The numbers that follow are not calculations or measurements: all are machine-learned estimates of what the specified method would give. Some random noise has been added.

We consider GaP (F-43m) containing Pd at an interstitial site and interstitial Sc as nearest neighbours (remark: all defects neutral), for which the ML-HSE06 defect-defect binding energy is 1.0 eV.
Modelling an interstitial vanadium atom immediately neighbouring the N monovacancy in Si3N4 with ML-HSE06, one finds that the pair binding strength (energy by which the neutral pair lies below its separate neutral constituents) is about 3.0 eV.
ML-HSE06 predicts the pair binding energy (energy of the isolated neutral defects minus that of the neutral pair) for B occupying one Mo site and the V_Mo defect in adjacent positions in the monolayer MoS2 lattice to be about 1.6 eV.
Question: For an interstitial vanadium atom with the Pt interstitial as its nearest neighbour in α-quartz SiO2, what is the binding energy (separated minus paired, all defects neutral) in ML-HSE06? Answer: about 1.8 eV.
For a system consisting of a defect pair in SiO2 with one Ag atom in an interstitial position next to an extra Pt atom between lattice sites, the ML-HSE06 neutral-pair binding energy is 1.5 eV.
Going by ML-HSE06, the pair dissociation energy (energy needed to split the neutral pair into isolated neutral defects) for Be at a site normally held by Cd directly beside an interstitial Hf atom in CdTe should be about 0.5 eV.
